Zr3YKCN4 (11-20) (space group R3m, No. 160) was studied in ML-r2SCAN, where its E_vac − E_VBM equals 3.06 eV.
Within ML-r2SCAN, BaTe3O7 (100) (space group P21/c, No. 14) is found to have an E_vac − E_VBM of 5.92 eV.
Within ML-r2SCAN+U, the (100) surface of BeFe2O4 (space group Pnma) is found to have an E_vac − E_VBM of 5.67 eV.
Within ML-r2SCAN, a (010)-oriented surface of bismuth cobalt oxide (Bi6CoO12) (space group P-1, No. 2) is found to have an E_vac − E_VBM of 4.79 eV.
The (111) surface of Sc2InN3 (space group P42/m) was studied in ML-r2SCAN+rVV10, where its E_vac − E_VBM equals 4.33 eV.
The (10-1) surface of LaYMgO4 (space group P21/m) was studied in ML-r2SCAN, where its E_vac − E_VBM equals 5.17 eV.
Within ML-r2SCAN, a (110)-oriented surface of cesium lithium aluminum selenide (Cs2LiAlSe3) (space group P213, No. 198) is found to have an E_vac − E_VBM of 3.89 eV.
Within ML-r2SCAN, a (010)-oriented surface of lutetium copper tungsten oxide (LuCuW2O8) (space group P2/c, No. 13) is found to have an E_vac − E_VBM of 5.09 eV.
Within ML-r2SCAN+rVV10, a (001)-oriented surface of potassium thallium indium iodide (K3TlIn2I6) (space group C2/m, No. 12) is found to have an E_vac − E_VBM of 5.29 eV.
A (11-22)-oriented surface of zinc oxide (ZnO) (space group P63mc, No. 186) was studied in ML-r2SCAN, where its E_vac − E_VBM equals 5.73 eV.
Within ML-r2SCAN, Ra5Sb4O15 (0001) (space group P-3c1, No. 165) is found to have an E_vac − E_VBM of 4.75 eV.
TbNaSi2O6 (010) (space group P-1, No. 2) was studied in ML-r2SCAN (remark: 4f levels left out), where its E_vac − E_VBM equals 6.39 eV.